Neural-network predictions for materials that may not exist (not first-principles results):

formula	symmetry	case	functional	remark	result
Rh(111) bonded to TaN-terminated Ta2N(10−11)	-	-	ML-r2SCAN+rVV10	this method failed a lab check	reversible work per unit area to separate the interface into two free surfaces 3.83 J m⁻²
La2SO6	Ccce, no. 68	(1 1 1)-oriented surface	ML-DFT (r2SCAN)	-	ionization potential 6.33 eV
InP/In0.1875Ga0.8125As on InP(110)	-	-	ML-HSE06 + SOC	this method failed a lab check	conduction band offset ΔE_c (positive if lower in InP) -0.34 eV
MgCr2Se2Te2	R-3m, no. 166	-	ML-r2SCAN+rVV10	-	E_f -0.82 eV atom⁻¹
fcc Pd(111)/tetragonal Ni3P(110)	-	-	ML-r2SCAN+rVV10	this method failed a lab check	work per unit area to separate the interface into two free surfaces 3.27 J m⁻²
MgHfRh4	F-43m, no. 216	-	ML-DFT (r2SCAN)	-	incompressibility 197 GPa
La10I4O3	I4/mmm, no. 139	-	ML-r2SCAN+rVV10, quasi-harmonic to first order	-	r2SCAN-calculated average linear thermal expansivity at T = 300 K 12.5 ppm/K
HfGa3 contact to O-terminated diamond(001)	-	-	ML-r2SCAN with HSE06 band edges	this method failed a lab check	Schottky barrier height for electrons 2.97 eV
CoSb2	Pnnm	-	ML-DFT (r2SCAN)	without LO-TO splitting	top zone-centre optical mode 250 cm⁻¹
amorphous Hf67Zr25Nb8 oxynitride with 50% N	-	-	ML-r2SCAN+rVV10	a learned potential made the glass	Young's modulus 160 GPa
Cr2SnGeO8	C2/m, no. 12	(6 0 -1)-oriented surface	ML-r2SCAN+U+rVV10	-	ionization potential 6.96 eV
amorphous Te65Fe27Ti8 oxide	-	-	ML-r2SCAN+rVV10	a learned potential made the glass	mass per unit volume 5.28 g cm⁻³
HfMnSn2Mo2Se12	P3m1, no. 156	-	ML-r2SCAN+rVV10	-	estimated energy band gap 0.00 eV
MgBe8C3N2	I-4m2, no. 119	-	ML-hybrid DFT (HSE06)	-	electronic part of the relative permittivity (ε_el) 5.81
Ba4Al6O13	R32, no. 155	interstitial Ba (Ba_i)	ML-r2SCAN with HSE06 band edges	further charges may be stable	ε(0/+1) − E_v 4.99 eV
CaHfRh	P4/nmm, no. 129	-	ML-DFT (r2SCAN)	-	ω_p 3.14 eV
CeYV2O8	I-4m2, no. 119	-	ML-hybrid DFT (HSE06)	-	estimated energy band gap 2.09 eV
BI3NCl3	P2_1, no. 4	-	ML-DFT (r2SCAN)	-	incompressibility 8.0 GPa
crystalline TiVC2 on amorphous Al2O3	-	-	ML-DFT (r2SCAN)	a learned potential made the glass; this method failed a lab check	Φ_m,eff 4.24 eV
amorphous Hf0.7Si0.3O1.71N0.19 on top of GaN	-	-	ML-r2SCAN with hybrid band edges	a learned potential made the glass; this method failed a lab check	conduction band offset (barrier for electrons) 2.22 eV
Cs2TlMo3F12	C2/m, no. 12	-	ML-r2SCAN+U	-	estimated energy band gap 3.67 eV
SrS3	P-421m	P on S's site	ML-DD-RSH-CAM	further charges may be stable	ε(0/+1) − E_v 0.78 eV
Li2TaNbO6	R3, no. 146	single Nb ↔ Ta site swap, charge: 0	ML-DFT (r2SCAN)	-	formation energy of a pair of neighbouring anti-site defects -0.02 eV
SrFe3(SO3)4	P-1, no. 2	-	ML-r2SCAN+U	without LO-TO splitting	top zone-centre optical mode 1078 cm⁻¹
SiAs2Se5	P-1, no. 2	(0 1 1)-oriented surface	ML-DFT (r2SCAN)	-	E_surf 0.09 J m⁻²
BaSc2Si3O10	P2_1/m, no. 11	single Ba ↔ Sc site swap, charge: 0	ML-DFT (r2SCAN)	-	formation energy of a pair of neighbouring anti-site defects 3.77 eV
GaMoO4	P2_1/c, no. 14	-	ML-r2SCAN+U	-	E_f -2.04 eV atom⁻¹
Sr4CaMgSi4O14	R3, no. 146	-	ML-DFT (r2SCAN)	-	effective mass of holes 9.9 mₑ
amorphous Er0.9Si0.1O0.94N0.4 on top of GaN	-	-	ML-r2SCAN with hybrid band edges	a learned potential made the glass; this method failed a lab check; 4f levels left out	conduction band offset (barrier for electrons) 1.16 eV
TlAgTe	Pnma, no. 62	Os dopant on an Ag site (Os_Ag)	ML-r2SCAN+rVV10 with HSE06 band edges	further charges may be stable	ε(0/+1) − E_v 0.67 eV
Ca5Sb3 contact to 6H-SiC(0001)	-	-	ML-DFT (r2SCAN)	-	interfacial energy 1.84 J m⁻²
CuCoO2	R-3m, no. 166	-	ML-r2SCAN, quasi-harmonic to first order	-	r2SCAN-calculated average linear thermal expansivity at T = 300 K 5.4 ppm/K